# Surrogate-model predictions for possibly hypothetical materials (not calculations)

According to ML-r²SCAN, melt-quenched amorphous Ge$_{0.46}$Si$_{0.34}$Li$_{0.2}$O$_{1.7}$ (remark: a learned potential made the glass) has an ε(0) of 6.08. According to ML-r²SCAN, CdSb$_2$O$_6$ (P$\bar{3}$1m, trigonal) has a hole eff. mass of 3.3 m_e. According to an ML model of a dielectric-dependent hybrid with spin–orbit coupling, the Y$_{0.5}$Bi$_{0.5}$ScO$_3$/CaSnO$_3$ interface, strained to BaTiO$_3$ (001) (remark: this method failed a lab check) has a conduction band offset (CaSnO$_3$ relative to Y$_{0.5}$Bi$_{0.5}$ScO$_3$) of -1.11 eV. According to ML-r2SCAN with HSE06 band edges, S on In's site in La2NdInSe2S4 (Pm) (remark: further charges may be stable; 4f levels left out) has a (0/-) defect level above the top of the valence band of 0.70 eV. According to an ML model of a dielectric-dependent hybrid with spin–orbit coupling, SrHf0.5Sn0.5O3/BaSn0.25Ti0.75O3 on SrHf0.25Ge0.75O3(001) (remark: this method failed a lab check) has a valence band offset (SrHf$_{0.5}$Sn$_{0.5}$O$_3$ relative to BaSn$_{0.25}$Ti$_{0.75}$O$_3$) of -0.65 eV. According to ML-r2SCAN+rVV10 with HSE06 band edges, hexagonal NbB$_2$(11$\bar{2}$0)/B3 AlSb(110) (remark: this method failed a lab check) has an E$_c$ − E$_F$ at the interface of 0.91 eV. According to ML-r2SCAN+rVV10, melt-quenched amorphous silicon-nitrogen-hydrogen (52 at.% Si, 16 at.% N and 32 at.% H, density 2.247 g/cm³) (remark: a learned potential made the glass) has an elastic modulus of 96 GPa. According to an ML model of the study of adsorption in HSE06 (starting from r2SCAN's structures), the (010) surface of silver selenide (AgSe$_2$) (Pnnm, orthorhombic) has a ΔE_H* (HSE06) of 0.25 eV. At the ML-HSE level, Be26GeS27 (F-43m) shows a clamped-ion dielectric permittivity ε(∞) of 5.21. At the ML-HSE06 with spin–orbit coupling level, Si0.90625Ge0.09375/Si0.78125Ge0.21875 on Si0.75Ge0.25(001) (remark: this method failed a lab check) shows a valence band offset (Si$_{0.90625}$Ge$_{0.09375}$ relative to Si$_{0.78125}$Ge$_{0.21875}$) of -0.07 eV. At the ML-r2SCAN+rVV10 level, amorphous W59Al27Ga11Zn3 oxide (remark: a learned potential made the glass) shows a per-atom formation energy of -2.39 eV atom⁻¹. According to ML-HSE, CsRhTeO$_6$ (P312, trigonal) has an estimated band gap E$_g$ of 1.86 eV. According to ML-r²SCAN, amorphous Si96Sc4 oxynitride with 22% N (remark: a learned potential made the glass) has an estimated band gap E$_g$ including band-tail states of 3.53 eV. At the ML-r2SCAN+rVV10 level, BL CoPO$_3$F (remark: this method failed a lab check) shows a work of separation of 0.331 J/m2. According to ML-r²SCAN, intermetallic Nb$_2$RuCu$_3$ (170) (Cmmm, orthorhombic) has an electron work function of 4.38 eV. According to ML-r²SCAN, PdTe on N-terminated diamond(110) has an interfacial energy γ of 4.97 J/m2. At the ML-r²SCAN level, an isolated In impurity in Mo shows a heat of solution with respect to the pure elemental solute of 0.84 eV. According to ML-r2SCAN+rVV10, ZrC(100)/ML PdS$_2$ has a work per unit area to rigidly separate the interface of 0.81 J/m2. According to ML-r²SCAN, barium zirconium oxide (BaZr$_5$O$_{11}$) (P2$_1$/c, monoclinic) has an isotopically pure average lattice thermal conductivity at 300 K (r2SCAN, BTE) of 3.05 W/(m·K). According to ML-r2SCAN+rVV10, RbTl(SeO$_4$)$_2$ (R32, rhombohedral) has an estimated band gap E$_g$ of 2.36 eV. At the ML model of a learned potential level, melt-quenched amorphous Ge$_{0.63}$Se$_{0.37}$ shows a mass density of 4.72 g/cm3. At the ML-r²SCAN level, barium silicide (Ba$_3$Si$_2$) (P4$_3$2$_1$2, tetragonal) shows a bulk elastic modulus of 28.8 GPa. According to ML-HSE06, on the structure from r2SCAN, zinc iridium niobium oxide (ZnIrNbO$_6$) (P4$_2$nm, tetragonal) has a HSE06 electronic dielectric constant of 7.74. According to ML-HSE, Ra2YO3Cl (P4/nmm) has an estimated band gap E$_g$ of 4.83 eV.